Properties predicted by machine learning for possibly hypothetical materials (not simulated directly)

1. Cu8ZnHf2 in P-1, No. 2: ML-r²SCAN elastic stiffness constant C12 120 GPa
2. La3Te3PPbO in C2/m, No. 12: ML-r²SCAN elastic stiffness constant C12 30 GPa
3. AlZnCu10Pt4 in F-43m: ML-r²SCAN elastic stiffness constant C12 156 GPa
4. Sr2Pb3InGa4 in P-4m2, No. 115: ML-r²SCAN elastic stiffness constant C12 45 GPa
5. SrPd(AsO4)2 in C2/m, No. 12: ML-r²SCAN elastic stiffness constant C12 46 GPa
6. CoSb9Te5Pd4Pt in R-3m, No. 166: ML-r2SCAN+rVV10 elastic stiffness constant C12 61 GPa
7. Sr2PdIr3P4 in P-4m2: ML-r²SCAN elastic stiffness constant C12 88 GPa
8. LaOC in P4bm, No. 100: ML-r²SCAN elastic stiffness constant C12 78 GPa